Rough figures, taken from calculations and perturbed at random

crystalline InGaZnO4, with Ga and Zn ordered in rows, W-on-In substitution in the first coordination shell of the Hf_In substitutional defect / approximate HSE06 (remark: Hf_In–W_In(+4) may not be converged; W_In(+3) may not be converged) / binding energy for E_F pinned at the valence band's top: -0.13 eV
β-Si3N4 in P63/m, silicon on the nitrogen site next to a V_N vacancy / approximate HSE06 (remark: Si_N–v_N(-4) may not be converged; at or just beyond a band edge in HSE06) / ε(-3/-4) above the valence band maximum: 5.14 eV
polar orthorhombic HfO2, nearest-neighbour configuration of Sc on the Hf sublattice and one Ti atom in place of a host Hf atom / approximate HSE06 / energy released by the reaction Sc_Hf(0) + Ti_Hf(0) → Sc_Hf–Ti_Hf(0): 0.41 eV
orthorhombic Si2N2O, B on Si's site next to F on O's site / approximate HSE06 (remark: B_Si–F_O(-2) is lower with its parts further apart; the host may rearrange around B_Si–F_O(-2)) / 0/-2 thermodynamic level (from VBM): 6.26 eV